These calculated values have been blurred a little, so none is exact

compound, symmetry, system, functional, remark, result
IGZO, P2/m, "(Al_Zn + V_Zn) complex, an ordered alloy", approximate HSE06, the host may rearrange around v_Zn(0), pair binding energy (positive = bound) for neutral pair from neutral constituents 2.6 eV
beta-gallia, -, (Cl_O + H_i) complex, approximate HSE06, -, pair binding energy (positive = bound) for Fermi level at the host's own trapped hole's level -0.05 eV
monoclinic hafnium dioxide, -, (Sn_Hf + W_Hf) complex, approximate HSE06, some electrons of W_Hf(-3) may be the host's own, pair binding energy (positive = bound) for Fermi energy at the conduction band edge -0.69 eV
4H-silicon carbide, -, (S_C + V_C) complex, approximate HSE06, -, pair binding energy (positive = bound) for (S_C-V_C)²⁺ formed from S_C²⁺ + V_C⁰ 1.27 eV
zinc-blende GaP, F-43m, Cd on Ga's site next to O on P's site, approximate HSE06, -, pair binding energy (positive = bound) for Fermi energy at the valence band edge 0.74 eV
A-type lanthanum(III) oxide, -, (F_O + N_O) complex, approximate HSE06, the host may rearrange around F_O–N_O(+6); F_O–N_O(+6) may not be converged; the host may rearrange around N_O(+7); N_O(+7) may not be converged, pair binding energy (positive = bound) for Fermi level at the host's own trapped hole's level -1.1 eV
alpha-aluminium oxide, -, (Mg_Al + V_Al) complex, approximate HSE06, Mg_Al–v_Al can rearrange into a lower defect; v_Al can rearrange into a lower defect, pair binding energy (positive = bound) for (Mg_Al-V_Al)⁻ formed from Mg_Al⁻ + V_Al⁰ 0.07 eV
diamond cubic silicon, Fd-3m, (Au_Si + C_Si) complex, approximate HSE06, -, pair binding energy (positive = bound) for (Au_Si-C_Si)⁻ formed from Au_Si⁻ + C_Si⁰ 0.65 eV
wurtzite AlN, P63mc, Li on Al's site next to Mg on Al's site, approximate HSE06, -, pair binding energy (positive = bound) for neutral pair from neutral constituents 0.81 eV
zinc-blende gallium(III) arsenide, F-43m, (In_Ga + Li_i) complex, approximate HSE06, -, pair binding energy (positive = bound) for (In_Ga-Li_i)⁺ formed from In_Ga⁰ + Li_i⁺ 0.28 eV
bixbyite In2O3, Ia-3, interstitial H next to interstitial O, approximate HSE06, -, pair binding energy (positive = bound) for (H_i-O_i)⁻ formed from H_i⁺ + O_i²⁻ 1.51 eV
zinc-blende SiGe, -, "(B_Ge + O_i) complex, an ordered alloy", approximate HSE06, -, pair binding energy (positive = bound) for Fermi energy at the conduction band edge 1.12 eV
anatase (titania), -, (Nb_Ti + V_O) complex, approximate HSE06, -, pair binding energy (positive = bound) for Fermi energy at mid-gap -0.58 eV
rutile stannic oxide, -, (Zn_Sn + Zn_Sn) complex, approximate HSE06, the host may rearrange around Zn_Sn–Zn_Sn(0), pair binding energy (positive = bound) for neutral pair from neutral constituents 1.38 eV
zircon-type hafnium orthosilicate, -, (P_Si + V_Si) complex, approximate HSE06, P_Si–v_Si(-5) has rearranged away from the named sites; P_Si–v_Si(-5) may not be converged; P_Si–v_Si can rearrange into a lower defect; v_Si(-4) may not be converged; v_Si can rearrange into a lower defect, pair binding energy (positive = bound) for (P_Si-V_Si)⁵⁻ formed from P_Si⁻ + V_Si⁴⁻ -0.76 eV
m-zirconium oxide, -, (F_O + Nb_Zr) complex, approximate HSE06, -, pair binding energy (positive = bound) for neutral pair from neutral constituents 1.41 eV
diamond-cubic germanium, -, (Al_Ge + N_Ge) complex, approximate HSE06, -, pair binding energy (positive = bound) for Fermi energy at the valence band edge 1.13 eV
ZrSiO4, I41/amd, F on O's site next to interstitial H, approximate HSE06, -, pair binding energy (positive = bound) for (F_O-H_i)²⁺ formed from F_O⁺ + H_i⁺ -0.87 eV
disilicon dinitride oxide, Cmc2_1, (Al_Si + N_O) complex, approximate HSE06, -, pair binding energy (positive = bound) for (Al_Si-N_O)⁰ formed from Al_Si⁰ + N_O⁰ 0.33 eV
2H-molybdenum(IV) sulfide, -, (F_S + Re_Mo) complex, approximate HSE06, the donor level of Re_Mo is probably too deep, pair binding energy (positive = bound) for (F_S-Re_Mo)⁺ formed from F_S⁰ + Re_Mo⁺ -0.12 eV
HZO, Pc, "(Al_Hf + La_Zr) complex, an ordered alloy", approximate HSE06, Al_Hf–La_Zr(0) can rearrange into a lower defect; the host may rearrange around Al_Hf–La_Zr(0); Al_Hf–La_Zr can rearrange into a lower defect, pair binding energy (positive = bound) for (Al_Hf-La_Zr)⁰ formed from Al_Hf⁰ + La_Zr⁰ 1.56 eV
alpha-quartz silicon dioxide, -, (As_Si + P_Si) complex, approximate HSE06, the host may rearrange around As_Si–P_Si(-2), pair binding energy (positive = bound) for (As_Si-P_Si)²⁻ formed from As_Si⁻ + P_Si⁻ 0.3 eV
zinc-blende ZnSe, F-43m, Li on Zn's site next to N on Se's site, approximate HSE06, -, pair binding energy (positive = bound) for neutral pair from neutral constituents 0.78 eV
rutile germanium oxide, -, (N_O + H_i) complex, approximate HSE06, -, pair binding energy (positive = bound) for Fermi energy at mid-gap 1.28 eV
cubic diamond (carbon), -, (Mg_C + C_i) complex, approximate HSE06, Mg_C–C_i(+1) has rearranged away from the named sites, pair binding energy (positive = bound) for (Mg_C-C_i)⁺ formed from Mg_C⁺ + C_i⁰ 6.5 eV
h-boron nitride, P6_3/mmc, (B_N + Be_B) complex, approximate HSE06, -, pair binding energy (positive = bound) for Fermi energy at mid-gap 0.08 eV
beta-silicon nitride, -, (B_Si + C_N) complex, approximate HSE06, -, pair binding energy (positive = bound) for Fermi energy at the valence band edge 1.58 eV
wurtzite gallium(III) nitride, -, (C_Ga + V_Ga) complex, approximate HSE06, -, pair binding energy (positive = bound) for Fermi energy at the conduction band edge 2.53 eV